Approximate values from a learned model for materials that may not exist (not first-principles results).

* hexagonal NbFeGe [P-62m, #189], (10-10)-oriented surface: ML-BEEF-vdW, on RPBE's structures energy of adsorption E_ad of hydrogen at the BEEF-vdW level -0.8 eV
* YSc2Zn9 [R-3m], (0001) surface: ML-RPBE *OH adsorption energy ΔE from RPBE -1.3 eV